Task: estimate the ML-DFT-r2SCAN result for hexagonal CdLu3CN (P63/mmc, No. 194).
Answer: free-carrier plasma frequency 3.26 eV

Task: estimate the ML-DFT-r2SCAN result for monoclinic Ti15SnAs14Pd7 (C2/m, No. 12).
Answer: free-carrier plasma frequency 1.86 eV

Q: What does ML-DFT-r2SCAN give for tetragonal GaMg3Sc4 (P4/mmm, No. 123)?
A: The free-carrier plasma frequency is 2.91 eV.

Task: estimate the ML-DFT-r2SCAN result for tetragonal InNi2Nb2 (P4/mbm, No. 127).
Answer: free-carrier plasma frequency 2.97 eV

Q: What does ML-DFT-r2SCAN give for ScCoGe3 (Cmmm)?
A: The free-carrier plasma frequency is 3.53 eV.

Q: What does ML-DFT-r2SCAN give for EuCu2Sn2 (C2/m)?
A: The free-carrier plasma frequency is 4.14 eV.

Q: What does ML-r2SCAN+rVV10 give for monoclinic GaLu4BrCl4 (C2/m, No. 12)?
A: The free-carrier plasma frequency is 2.17 eV.

Q: What does ML-DFT-r2SCAN give for tetragonal InZnMg6 (P4/mmm, No. 123)?
A: The free-carrier plasma frequency is 7.53 eV.

Task: estimate the ML-DFT-r2SCAN result for tetragonal SnPt15Mn4 (P4/mmm, No. 123).
Answer: free-carrier plasma frequency 4.21 eV

Q: What does ML-DFT-r2SCAN give for tetragonal Zn5AuMg2 (I4/mmm, No. 139)?
A: The free-carrier plasma frequency is 8.38 eV.

Task: estimate the ML-DFT-r2SCAN result for Ni4TePd9Au (P-3m1).
Answer: free-carrier plasma frequency 3.93 eV

Task: estimate the ML-DFT-r2SCAN result for cubic Cd4Zn2Ge6Sb6As3 (Fm-3m, No. 225).
Answer: free-carrier plasma frequency 2.07 eV